Estimates for ideal, clean interfaces

- Ru2Si(010) [Pnma]/boron subarsenide (10-11) [R-3m]: surrogate r²SCAN+rVV10 (remark: this method failed a lab check: work of separation) ideal work of separation 3.66 J m⁻²